Q: What does ML-r2SCAN+rVV10 give for Sc4AgTe3 (Cmmm)?
A: The modulus of elasticity in shear is 31.2 GPa.

Task: estimate the ML-r2SCAN result for In3Sc2O (P-62m).
Answer: modulus of elasticity in shear 29.5 GPa

Q: What does ML-r2SCAN+U give for CaCo(CO3)2 (R-3)?
A: The modulus of elasticity in shear is 43.5 GPa.

Task: estimate the ML-r2SCAN result for Sc3CuC2 (P63/mmc).
Answer: modulus of elasticity in shear 51 GPa

Q: What does ML-PBEsol give for SrCoIrB2 (Cmc21)?
A: The modulus of elasticity in shear is 67 GPa.

Task: estimate the ML-r2SCAN+U result for sodium magnesium fluoride (Cmcm).
Answer: modulus of elasticity in shear 42.0 GPa

Q: What does ML-r2SCAN give for PuZrSn (P-62m)?
A: The modulus of elasticity in shear is 40.5 GPa.

Q: What does ML-r2SCAN give for ZrZn2Al5 (I4/mmm)?
A: The modulus of elasticity in shear is 63 GPa.